Estimates, from a fitted model

# ML-estimated band gap [electron volts]; ML-estimated formation enthalpy [eV/at.]
BeLi2GeS4 3.5 -1.10
NaCdN (space group F-43m, cubic) 0.8 0.00
Na0.02K0.98TaO3 3.6 -2.94
NdErH4O4 5.0 -2.27
LaP5O14 7.8 -2.67
FeCl0.9I0.1O 2.3 -1.38
CsAg2SeS6 2.3 -0.33
PrSc0.85Fe0.15O3 (space group Pnma, orthorhombic) 3.1 -3.67